This document contains no calculations or measurements, only machine-learned estimates of what each named method would give. Some random noise has been added.

When the Pb(001)/LaB$_6$(111) (calcium hexaboride type) stack with 1.25 ML of F between the layers (remark: this method has passed no lab check, and failed one on pairs that react) is treated with ML-r2SCAN+rVV10, the relaxed adhesion energy (work per area to split the interface, minimized over which surface keeps the impurity) is 0.63 J m-2.
Applied to the Pd(111)/ZrO$_2$(210) (polar orthorhombic hafnia structure) stack with 0.38 ML of B between the layers (remark: this method failed a lab check: a work of adhesion's change between two substrates), ML-r2SCAN+rVV10 gives the work of separation as 1.7 J m-2.
When Pt(001) on RuO$_2$(101) (rutile type) with O at a dose of 5.5e14 cm^-2 where the two meet (remark: not checked against measurements) is treated with ML-r2SCAN meta-GGA, the relaxed film-substrate work of separation is 1.4 J m-2.
The relaxed film-substrate work of separation for Hf-terminated SrHfO$_3$(101) (orthorhombic perovskite type) covered first with Cl at a coverage of 0.65 ML and then with RuAl(110) (remark: this method failed a lab check: a work of adhesion's change between two substrates), according to ML-r2SCAN+rVV10, is 0.5 J m-2.
The short answer is that the ML-r2SCAN+rVV10 relaxed work of separation for the Au(001)/MoB$_2$(10$\bar{1}$4) (rhombohedral MoB$_2$ type) junction incorporating 2.9e14 N atoms per square centimetre (remark: this method has passed no lab check, and failed one on pairs that react) is about 2.19 J m-2.
The ML-r2SCAN+rVV10 functional places the relaxed adhesion energy (work per area to split the interface, minimized over which surface keeps the impurity) for a film of Re(0001) on ZrO$_2$($\bar{1}$11) (baddeleyite structure) with C at 2/3 monolayer coverage at the interface (remark: this method failed a lab check: a work of adhesion's change between two substrates) at about 1.13 J m-2.
The interfacial work of separation (both surfaces relaxed, impurity retained by the one that binds it more strongly) for a layer of Sn(100) on a substrate of LiNbO$_3$(11$\bar{2}$0) (lithium niobate type) with C at a dose of 4.9e14 cm^-2 sandwiched between them (remark: this method failed a lab check: a work of adhesion's change between two substrates), according to ML-r2SCAN+rVV10, is 0.29 J m-2.
For the work of separation (relaxed separated slabs minus the joined interface, per unit area, with the impurity on its preferred side) of an interface holding 5.6 Ti atoms per square nanometre between RuAl(110) and Y-terminated YB$_2$(11$\bar{2}$1) (aluminium diboride type) (remark: this method has passed no lab check, and failed one on pairs that react), ML-r2SCAN+rVV10 yields 3.2 J m-2.
Turning to an interface holding a sheet density of 2.8e14 B atoms per cm² between Cu(111) and Ta-terminated Ta$_2$N(0001) (ε-Fe2N type) (remark: this method has passed no lab check, and failed one on pairs that react), the ML-r2SCAN+rVV10 work of separation after relaxation amounts to 4.3 J m-2.
The short answer is that the ML-r2SCAN+rVV10 relaxed adhesion energy (work per area to split the interface, minimized over which surface keeps the impurity) for the Rh(111)/LiF(110) (rock salt type) junction incorporating 3.8 atoms/nm² of H (remark: this method failed a lab check: a work of adhesion's change between two substrates) is 0.38 J m-2.
Within the ML-r2SCAN meta-GGA approximation, the work of separation for the Tl(0001)/Ti-terminated Ti$_2$AlN(0001) (211 MAX type) interface with an amount of N equivalent to 1.22 ML (remark: not checked against measurements) takes the value about 1.0 J m-2.
This section concerns a layer of Rh(001) on a substrate of SiO$_2$(0001) (quartz structure) with O at 2.9 atoms per nm² sandwiched between them (remark: not checked against measurements), whose separation energy per unit area (after relaxation, impurity kept on the side that minimizes the energy) in ML-r2SCAN meta-GGA is about 0.1 J m-2.
ML-r2SCAN+rVV10 relaxed adhesion energy (work per area to split the interface, minimized over which surface keeps the impurity) for In(101) on YF$_3$(010) (β-YF3 type) with 3.6 atoms/nm² of Cl where the two meet (remark: this method failed a lab check: a work of adhesion's change between two substrates): about 0.34 J m-2.
What does ML-r2SCAN meta-GGA give for the relaxed separation work (lower of the values for leaving the impurity on the film or on the substrate) of the Cr(110)/YOF(0001) (rhombohedral oxyfluoride type) stack with 13.1 atoms of F per square nanometre between the layers (remark: not checked against measurements)? 0.18 J m-2.
For the work of separation (relaxed, with the impurity staying on whichever surface gives the lower energy) of LaAlO$_3$(10$\bar{1}$0) (rhombohedral perovskite type) covered first with 1.3e15 atoms/cm² of O and then with Ru(0001) (remark: this method failed a lab check: a work of adhesion's change between two substrates), ML-r2SCAN+rVV10 yields 1.15 J m-2.
The impurity-modified work of separation that ML-r2SCAN meta-GGA assigns to WSi$_2$(001) (molybdenum disilicide type) covered first with a sheet density of 6.5e14 Cl atoms per cm² and then with Ag(001) (remark: not checked against measurements) is about 0.3 J m-2.
